Surrogate-model predictions

ML-predicted r²SCAN+rVV10 predicts that AuZn (110) deposited on Ti (10-11) has a work per unit area to separate the interface into two free surfaces of 3.49 J m⁻².
ML-predicted r²SCAN+rVV10 predicts that Fm-3m HfC(100) on I41/a CaWO4(001) (remark: this method failed a lab check: work of separation) has a work per unit area to separate the interface into two free surfaces of 1.42 J m⁻².
ML-predicted r²SCAN+rVV10 gives Cu3Au (100) deposited on HfO2 (010) [Pbca] (remark: this method failed a lab check: work of separation) a work per unit area to separate the interface into two free surfaces of 1.62 J m⁻².
ML-predicted r²SCAN+rVV10 gives P-3m1 CaMg2As2(0001) on I4/mmm Ca4P2O(001) a work per unit area to separate the interface into two free surfaces of 0.9 J m⁻².
ML-predicted r²SCAN+rVV10 predicts that a Mg (0001) coating on Li2SiO3 (100) (remark: this method failed a lab check: a work of adhesion's change between two substrates) has a reversible work per unit area to separate the interface into two free surfaces of 0.46 J m⁻².
ML-predicted r²SCAN+rVV10 gives CsAu (110) deposited on BaWO4 (101) a work per unit area to separate the interface into two free surfaces of 0.66 J m⁻².
ML-predicted r²SCAN+rVV10 predicts that Ca2Ge (001) deposited on AlNbO4 (20-1) has a work per unit area to separate the interface into two free surfaces of 0.94 J m⁻².
ML-predicted r²SCAN+rVV10 predicts that P4/nmm CaHI(001) on P-4m2 Ga2AsP(100) [zincblende (110)] has a work per unit area to separate the interface into two free surfaces of 0.18 J m⁻².
ML-predicted r²SCAN+rVV10 predicts that YSi (010) deposited on PrH2 (110) has a work per unit area to separate the interface into two free surfaces of 1.42 J m⁻².
ML-predicted r²SCAN+rVV10 gives a TiAl (101) coating on TiSi (110) (remark: this method has passed no lab check, and failed one on pairs that react) a reversible work per unit area to separate the interface into two free surfaces of 3.04 J m⁻².
ML-predicted r²SCAN+rVV10 gives hexagonal NbN (10-11) deposited on PtGe2 (010) a work per unit area to separate the interface into two free surfaces of 2.9 J m⁻².
ML-predicted r²SCAN+rVV10 predicts that HfIr3 (111) deposited on VIr3 (111) has a work per unit area to separate the interface into two free surfaces of 6.45 J m⁻².